Values estimated by a neural network for possibly hypothetical materials.

With ML-r²SCAN+U, we obtain for FeRuS$_{4}$ in P2$_{1}$/c a valence-band hole effective mass of 1.77 m0.
Calculations on P$_{15}$H$_{12}$I$_{2}$N$_{2}$ in P$\bar{1}$ with ML-r²SCAN+rVV10 yield a valence-band hole effective mass of 4.4 m0.
With ML-r²SCAN+rVV10, we obtain for C$_{5}$H$_{9}$NO$_{6}$S in P$\bar{1}$ a valence-band hole effective mass of 12.0 m0.
With ML-r²SCAN, we obtain for Sb$_{2}$O$_{3}$ in P2$_{1}$/c a valence-band hole effective mass of 1.75 m0.